# Surrogate-model predictions for real and hypothetical materials (not simulated directly)

[ML-r²SCAN+rVV10 and r²SCAN] tetragonal AgIn5S8 [P-42m, tetragonal]: largest electromechanical coupling k_t² = 1.96 %
[ML-r2SCAN] tetragonal CsLuTi2Sb2 [I4/mmm, tetragonal]: v_l = 3.40 km s⁻¹
[ML-r2SCAN] rhombohedral KScO2(10-11) [R-3m, rhombohedral]: E − E_VBM of occupied surface states = 0.169 eV
[ML-HSE06] monoclinic KICl2 [C2/m, monoclinic]: predicted direct gap E_g^dir = 3.25 eV
[ML-r2SCAN] monoclinic Ba2GeB2O7 [C2, monoclinic]: vibrational contribution to the free energy at 200 K = 74.1 meV atom⁻¹
[ML-r2SCAN] tetragonal SrGa2Br6 [P42/m, tetragonal]: hole effective mass along c = 3.3 m0
[ML-r2SCAN] hexagonal EuNiOS [P63mc, hexagonal]: vibrational contribution to the free energy at 200 K = 22.0 meV atom⁻¹
[ML-r2SCAN] ScBi3O4Cl4 [Pmn21]: predicted fundamental gap including spin–orbit effects = 2.63 eV
[ML-PBEsol] Zr2Cr3Si [P63/mmc]: electronic DOS g(E_F) = 0.98 per eV per atom
[ML-r²SCAN shifted to the HSE06 gap] tetragonal LaNaOTe [P4/nmm, tetragonal]: refractive index extrapolated to infinite wavelength = 2.32
[ML-r2SCAN] Y2Ir2CP2 [C2/m]: V/N = 16.6 Å³/atom
[ML-r²SCAN+rVV10] tetragonal CrMnCuF [P4/nmm, tetragonal]: largest atom-resolved magnetic moment = 4.0 μ_B